MoZn<sub>3</sub>N<sub>4</sub> (C2/m), 300 K by ML-r2SCAN → isotopically pure lattice thermal conductivity 12.4 W/(m K)
Y<sub>3</sub>LaNa<sub>12</sub>Se<sub>12</sub> (Pm-3m) by ML-r2SCAN → mean lattice thermal conductivity with one isotope of each element at 300 K by the Boltzmann equation in r2SCAN 2.08 W/(m K)
BaPtS<sub>2</sub>O<sub>8</sub> (C2/m), 300 K by ML-r2SCAN → isotopically pure lattice thermal conductivity 1.18 W/(m K)
Y$_{16}$MnGa$_{15}$O$_{48}$ (Pm), 300 K by ML-r2SCAN → isotopically pure lattice thermal conductivity 5.0 W/(m K)
RuSr<sub>3</sub>NaO<sub>6</sub> (R-3c), 300 K by ML-r2SCAN → isotopically pure lattice thermal conductivity 5.0 W/(m K)
SnZn<sub>2</sub>SiP<sub>4</sub> (Pmn2<sub>1</sub>) by ML-r2SCAN → mean lattice thermal conductivity with one isotope of each element at 300 K by the Boltzmann equation in r2SCAN 28.8 W/(m K)
Sn<sub>2</sub>Ni<sub>2</sub>BaO<sub>7</sub> (I4/mmm), 300 K by ML-r2SCAN+U → isotopically pure lattice thermal conductivity 6.5 W/(m K)
LaSr<sub>2</sub>SbO<sub>6</sub> (P2<sub>1</sub>/c), 300 K by ML-r2SCAN → isotopically pure lattice thermal conductivity 2.22 W/(m K)
ZnGdFrTe<sub>3</sub> (Cmcm), 300 K by ML-r2SCAN+rVV10 → isotopically pure lattice thermal conductivity 0.98 W/(m K)
BeB<sub>16</sub>N<sub>16</sub> (P3m1), temperature: 300 by ML-r2SCAN → mean lattice thermal conductivity with one isotope of each element at 300 K by the Boltzmann equation in r2SCAN 188 W/(m K)
GaCs<sub>2</sub>BSe<sub>4</sub> (C2) by ML-r2SCAN+rVV10 → mean lattice thermal conductivity with one isotope of each element at 300 K by the Boltzmann equation in r2SCAN 0.57 W/(m K)
Ba3Al2F12 (Pnnm), at 300 K by ML-r2SCAN → isotopically pure lattice thermal conductivity 1.10 W/(m K)